{"compound": "(SnO2)0.475(SiO2)0.395(In2O3)0.13 glass", "method": "ML-r²SCAN+rVV10", "remark": "a learned potential made the glass", "E_form [eV per atom]": -2.2}
{"compound": "P63/mmc Ti2GaN(0001) on Pn-3m Cu2O(110)", "method": "ML-r²SCAN+rVV10 with HSE06 band edges", "remark": "this method failed a lab check", "n-type Schottky barrier height [eV]": 0.7}
{"compound": "Tl2Nb6VCl18", "space_group": "R-3", "method": "ML-r²SCAN+U", "bulk elastic modulus [GPa]": 30}
{"compound": "Y5Lu4C7", "space_group": "P4/m", "system": "Y vacancy diffusion, path: the easiest", "method": "ML-r²SCAN on a learned potential's paths", "activation energy for migration [eV]": 1.7}